Rough figures, taken from calculations and perturbed at random.

For Mg on Hf's site next to Mg on Hf's site in HfO2 (Pca21) (remark: the host may rearrange around Mg_Hf–Mg_Hf(0)), the metastable (0/-) level relative to the valence band maximum expected from approximate hybrid DFT (HSE06) is about 1.4 eV.
With the approximate HSE06 with spin–orbit coupling functional, the valence-band edge of AlAs<sub>0.5625</sub>P<sub>0.4375</sub> above that of Al<sub>0.5625</sub>Ga<sub>0.4375</sub>As for the AlAs<sub>1−x</sub>P<sub>x</sub> (x = 0.4375)/Al<sub>x</sub>Ga<sub>1−x</sub>As (x = 0.5625) interface grown on GaAs(001) works out to about -0.4 eV.
With approximate hybrid DFT (HSE06), the binding energy E<sub>b</sub> (energy cost of separating the pair) for neutral defects for Lu on Hf's site next to Sc on Hf's site in monoclinic HfO2 (P21/c) is about 0.98 eV.
Note that the approximate r2SCAN+rVV10 with HSE06 band edges valence-band edge of InSe above that of GeSe for a bilayer with GeSe on top of InSe (remark: this method failed a lab check: barrier for holes) is -1.1 eV.
The hole injection barrier for Zr<sub>5</sub>Ge<sub>3</sub> on top of AlN (0001) (remark: this method failed its lab check), according to approximate r2SCAN with HSE06 band edges, is 4.02 eV.
In the approximate DFT (r2SCAN) description of a complex of a Ca dopant on an Al site and a missing Al atom (CaAl–VAl) in α-Al<sub>2</sub>O<sub>3</sub> (remark: Ca_Al–v_Al(+1) can rearrange into a lower defect; a lower state of Ca_Al–v_Al(+1) may be missing; Ca_Al–v_Al(0) can rearrange into a lower defect; Ca_Al–v_Al can rearrange into a lower defect), the (+/0) level relative to the valence band maximum is 1.01 eV.
Modelling largely disordered AlHf/Al<sub>2</sub>O<sub>3</sub>, with 2 interfacial O atoms per nm² (remark: a learned potential made the glass) with approximate DFT (r2SCAN), one finds that the work of adhesion W<sub>ad</sub> for rigid separation is 2.8 J/m2.
We report the approximate hybrid DFT (HSE06) metastable (5+/4+) level's depth below the conduction band minimum for a complex of a C dopant on an O site and a missing O atom (CO–VO) in monoclinic ZrO<sub>2</sub> (P2<sub>1</sub>/c) as about 2.85 eV.
The value we adopt for the approximate dielectric-dependent hybrid with spin–orbit coupling valence-band edge of β-AlGaO<sub>3</sub> above that of β-In<sub>0.25</sub>Ga<sub>1.75</sub>O<sub>3</sub> of the β-AlGaO<sub>3</sub>/β-(In<sub>x</sub>Ga<sub>1−x</sub>)<sub>2</sub>O<sub>3</sub> (x = 0.125) interface grown on β-Ga<sub>2</sub>O<sub>3</sub>(001) (remark: this method failed a lab check: barrier for holes) is about -0.1 eV.
Evaluating the work of adhesion W<sub>ad</sub> for rigid separation for HfV on amorphous ZrO2 (remark: a learned potential made the glass) with approximate DFT (r2SCAN) gives 4.5 J/m2.
For a system consisting of diffusion of Ta-site In via Ta vacancies in bcc Ta (Im-3m), the approximate DFT (r2SCAN) activation energy for diffusion is 3.56 eV.
Within the approximate hybrid DFT (HSE06) approximation, the metastable (+/0) level's depth below the conduction band minimum for a complex of a N dopant on a P site and a missing In atom (NP–VIn) in InP (remark: N_P–v_In(+1) can rearrange into a lower defect; the host may rearrange around N_P–v_In(+1); N_P–v_In(0) can rearrange into a lower defect; the host may rearrange around N_P–v_In(0); N_P–v_In can rearrange into a lower defect) takes the value 0.4 eV.
Checked the approximate HSE06 with spin–orbit coupling ΔSBH for electrons for B_Si at film site 1 (coordinated by 4 Ti and 3 Si) of the a-Ti<sub>0.50</sub>(Si,Ge)0.50/Si<sub>0.5</sub>Ge<sub>0.5</sub> contact (sample 4) and got -0.01 eV.
The approximate r2SCAN+rVV10 with HSE06 band edges number for the conduction-band edge of TiO<sub>2</sub> above that of PtP<sub>2</sub> of I4<sub>1</sub>/amd TiO<sub>2</sub> (112) deposited on Pa-3 PtP<sub>2</sub> (110) is -1.12 eV.
According to approximate DFT (r2SCAN), the E(d = 4.9 Å) − E(nearest pair) for q = 0 (lowest found) for a complex of a Cd dopant on an In site and a Se dopant on a P site (CdIn–SeP) in InP equals about 0.01 eV.
Approximate DFT (r2SCAN) highest transition-state energy among solute hops for P migration by the vacancy mechanism in SiC (P63mc, 4H, on Si's site, paired with a vacancy of Si, charge -2, unpaired electrons: 1): about 3.35 eV.
